Surrogate-model predictions (not calculations):

Compound & Theory & Remark & Work of separation [J/m²] \\
\hline
film of Na (110) on C (110) (diamond type) & ML-r2SCAN+rVV10 & this method failed a lab check & 1.76 \\
film of Cr (110) on monazite-structured LaPO4 (001) & ML-r2SCAN+rVV10 & this method failed a lab check & 1.21 \\
film of Ta (110) on rhombohedral perovskite-structured LaAlO3 (10−10) & ML-r2SCAN+rVV10 & this method failed a lab check & 1.84 \\
film of NiAl (110) on orthorhombic perovskite-structured LaInO3 (100) & ML-r2SCAN+rVV10 & this method failed a lab check & 1.80 \\
film of Pb (001) on B-ended aluminium diboride-structured NbB2 (0001) & ML-r2SCAN+rVV10 & this method failed a lab check & 1.52 \\
film of Al3Sc (111) on SiO2 (101) (α-cristobalite type) & ML-r2SCAN+rVV10 & this method failed a lab check & 0.24 \\
Pd(111) on TiSi(210) (FeB structure) & ML-r2SCAN+rVV10 & this method failed a lab check & 4.26 \\
film of Ce (111) on zircon-structured ZrSiO4 (101) & ML-r2SCAN+rVV10 & this method failed a lab check & 1.79 \\
film of Al3Sc (111) on ilmenite-structured MgTiO3 (0001) & ML-r2SCAN+rVV10 & this method failed a lab check & 1.04 \\
Pb(111) on Ta-ended Ta2N(0001) (ε-Fe2N structure) & ML-r2SCAN+rVV10 & this method failed a lab check & 2.75 \\
film of Nb (110) on MnP-structured PtSi (011) & ML-r2SCAN+rVV10 & this method failed a lab check & 3.72 \\
Tl(0001) on Nb2O5(110) (B-type pentoxide structure) & ML-r2SCAN+rVV10 & this method failed a lab check & 0.58 \\